# Surrogate-model predictions for possibly hypothetical materials (not simulated directly)

The Ta_Ca–Ca_Ta double antisite in CaTaN2 in Pnma, No. 62 (charge: 0) was studied in ML-DFT (r2SCAN), where its formation energy of a close antisite pair equals 2.74 eV.
The Sr_S–S_Sr double antisite in Sr2P2S6 in P21/c, No. 14 (charge: 0) was studied in ML-DFT (r2SCAN), where its formation energy of a close antisite pair equals 5.92 eV.